{"formula": "1L BiOI contacted by Pt(111)", "xc": "ML-r²SCAN+rVV10 with HSE06 band edges", "remark": "this method failed a lab check", "n-SBH [eV]": -0.1}
{"formula": "CuSeO4", "sg": "P21/m", "case": "for T = 300 K", "xc": "ML-r²SCAN+rVV10", "monoisotopic lattice thermal conductivity [W/(m K)]": 4}
{"formula": "TiSe2(0001) (P-3m1) on CaMg2N2(0001) (P-3m1)", "xc": "ML-r²SCAN+rVV10", "remark": "this method failed a lab check", "ideal work of separation (W_sep) [J m-2]": 0.7}
{"formula": "Al11O15N", "sg": "P1", "case": "Mg on Al's site", "xc": "ML-hybrid DFT (HSE06)", "remark": "further charges may be stable", "transition level ε(0/-1) measured from the VBM [eV]": 1.2}
{"formula": "In0.25Ga0.75As0.6875Sb0.3125–In0.125Al0.3125Ga0.5625As0.5625Sb0.4375 heterointerface (substrate: In0.375Al0.625As(001))", "xc": "ML-HSE06+SOC", "remark": "this method failed a lab check", "conduction band discontinuity ΔE_c (positive if higher in In0.125Al0.3125Ga0.5625As0.5625Sb0.4375) [eV]": 0.5}
{"formula": "Sn3Ag2", "sg": "I4/mmm", "xc": "ML-r²SCAN+rVV10, from the Fermi surface", "directionally averaged Drude plasma energy [eV]": 7.9}
{"formula": "amorphous Si74Mg26 oxynitride with 20% N", "xc": "ML-r²SCAN+rVV10", "remark": "a learned potential made the glass", "density ρ [g/cc]": 2.7}
{"formula": "Zn3GaN3", "sg": "P2/m", "case": "(111) surface", "xc": "ML-DFT (r2SCAN)", "ionisation energy [eV]": 4.3}
{"formula": "Ag", "sg": "P63/mmc", "case": "dilute Mn dopant", "xc": "ML-DFT (r2SCAN)", "enthalpy of solution from the pure element [eV]": 0.2}
{"formula": "Zr5CIn3", "sg": "P63/mcm", "xc": "ML-DFT (r2SCAN)", "electron-phonon resistivity at 300 K [μΩ·cm]": 130}
{"formula": "La2Sc2VInSe7", "sg": "P2", "xc": "ML-r²SCAN+rVV10", "compression modulus [GPa]": 57}
{"formula": "Ti12Al3N4", "sg": "Pmm2", "xc": "ML-DFT (r2SCAN)", "G-modulus [GPa]": 86}
{"formula": "HgSe", "sg": "P4/nbm", "xc": "ML-PBEsol+SOC", "electron-phonon resistivity at 300 K [μΩ·cm]": 73}
{"formula": "ZrNi4P2", "sg": "P42/mnm", "case": "(211) facet", "xc": "ML-DFT (PBEsol)", "work function Φ [eV]": 4.6}
{"formula": "a-Ge0.8Ba0.2O1.8 on top of 4H-SiC", "xc": "ML-r²SCAN with hybrid band edges", "remark": "a learned potential made the glass; this method failed a lab check", "conduction-edge offset (Ge0.8Ba0.2O1.8 relative to 4H-SiC) [eV]": 0.2}
{"formula": "YTiO3", "sg": "Pnma", "case": "(021) facet, from the bulk band edges", "xc": "ML-hybrid DFT (HSE06)", "ionisation energy [eV]": 3.7}
{"formula": "amorphous Mg–Te–Se (8 at.% Mg, 39 at.% Te and 53 at.% Se)", "xc": "ML-r²SCAN+rVV10", "remark": "a learned potential made the glass", "per-atom formation energy [eV atom⁻¹]": 0.0}
{"formula": "VRhP", "sg": "Pnma", "xc": "ML-DFT (r2SCAN)", "electron-phonon resistivity at 300 K [μΩ·cm]": 127}
{"formula": "LiBa4Ge2ON5", "sg": "P-1", "case": "iron atom occupying a germanium lattice site", "xc": "ML-DD-RSH-CAM", "remark": "further charges may be stable", "transition level ε(0/-1) measured from the VBM [eV]": 1.6}
{"formula": "amorphous aluminum zirconium germanium oxide (Zr/(Al+Zr+Ge) = 0.26, Ge/(Al+Zr+Ge) = 0.18)", "xc": "ML-hybrid DFT (HSE06)", "remark": "a learned potential made the glass", "estimated gap with tail states [eV]": 5.1}
{"formula": "LiBeCrFe2S6", "sg": "P4/nmm", "xc": "ML-DFT (r2SCAN)", "low-frequency dielectric constant": 11}
{"formula": "Y3Sr7N2", "sg": "P-3m1", "xc": "ML-DFT (r2SCAN)", "electron-phonon resistivity at 300 K [μΩ·cm]": 39}
{"formula": "Ba2LaAg5S6", "sg": "C2/m", "case": "magnesium atom occupying a lanthanum lattice site", "xc": "ML-hybrid DFT (HSE06)", "remark": "further charges may be stable", "transition level ε(0/-1) measured from the VBM [eV]": 0.1}
{"formula": "Ba5Li2GaFe2N7", "sg": "P31", "case": "(20-21) surface", "xc": "ML-DFT (r2SCAN)", "ionisation energy [eV]": 1.8}